Rough figures, taken from calculations and perturbed at random

[approximate HSE06] diamond cubic Si (Fd-3m), Bi_Si-Se_Si complex: energy gain upon Bi_Si(+1) + Se_Si(0) → Bi_Si–Se_Si(+1) = 0.99 eV
[approximate HSE06] m-HfO2, N_O-N_O pair (remark: N_O–N_O(+6) may not be converged): binding energy (attraction positive) for N_O(+2) + N_O(+4) → N_O–N_O(+6) = 1.49 eV
[approximate HSE06] monoclinic ZrO2 (P21/c), one Ti atom in place of a host Zr atom next to Sr at a site normally held by Zr: energy gain upon Sr_Zr(-2) + Ti_Zr(0) → Sr_Zr–Ti_Zr(-2) = 0.82 eV
[approximate HSE06] β-Ga2O3, N in place of one O atom paired with a H_i interstitial: neutral binding energy = 3.41 eV
[approximate HSE06] α-Al2O3, interstitial O adjacent to C occupying one Al site (remark: some electrons of C_Al–O_i(-5) may be the host's own; C_Al–O_i(-5) may not be converged; the host may rearrange around C_Al(-3)): binding energy of the complex formed via C_Al(-3) + O_i(-2) → C_Al–O_i(-5) = -0.04 eV
[approximate HSE06] β-SiC, vacancy of C next to a vacancy of C: binding energy associated with v_C(+1) + v_C(+2) → v_C–v_C(+3) = -0.09 eV
[approximate HSE06] wurtzite AlN (P63mc), silicon substituting for aluminum beside germanium substituting for aluminum: binding energy (positive if they attract) (Fermi level at mid-gap) = -0.84 eV
[approximate HSE06] α-quartz SiO2 (P3221), Li_i defect next to the Zr_Si substitutional defect: binding energy (positive if they attract) (Fermi level at mid-gap) = 0 eV
[approximate HSE06] ZB GaAs, nearest-neighbour pair of C on the As sublattice and the Ga vacancy (remark: C_As–v_Ga(0) can rearrange into a lower defect; the host may rearrange around C_As–v_Ga(0); C_As–v_Ga can rearrange into a lower defect; v_Ga can rearrange into a lower defect): binding energy (Fermi level at the valence band's top) = 0.23 eV
[approximate HSE06] InGaZnO4 (P2/m), N at an O site paired with a V_Zn vacancy, an ordered alloy (remark: N_O–v_Zn(+3) can rearrange into a lower defect; the host may rearrange around N_O–v_Zn(+3); N_O–v_Zn can rearrange into a lower defect): binding energy with the Fermi level at mid-gap = 2.93 eV
[approximate HSE06] wurtzite GaN (P63mc), single O atom replacing N next to S at a site normally held by N: binding energy (positive if they attract) (Fermi level at mid-gap) = -0.45 eV
[approximate HSE06] zinc-blende InP, hydrogen atom at an interstitial site beside magnesium in place of one indium atom: binding energy with pair and constituents neutral = 1.59 eV
[approximate HSE06] HfZrO4 (Pc), nearest-neighbor pair of an Y atom occupying a Zr site and Sr in place of one Hf atom, an ordered alloy (remark: the host may rearrange around Sr_Hf–Y_Zr(+1); the host may rearrange around Sr_Hf(+2); the host may rearrange around Y_Zr(+1)): equilibrium binding energy at the host's own trapped hole's level = -0.05 eV